ML-DFT-HSE06 predicts that the point defect Va(O) in Nb2Mg4O9 (space group P-3c1, no. 165) (remark: further charges may be stable) has a transition level above valence band (+1/0) of 3.8 eV.
ML-HSE06+D3 gives Ag2GeTeS2 (space group Cmc2_1, no. 36) a formation energy of -0.2 eV per atom.
ML-r2SCAN+rVV10 with HSE06 band edges gives a film of hexagonal ZnS(0001)A on La2SiO5(100) a valence offset (film less substrate) of 1.0 eV.
ML-DFT-r2SCAN gives Tm2BiH3O3 (space group C2/c) (remark: 4f levels left out) an estimated band gap of 1.9 eV.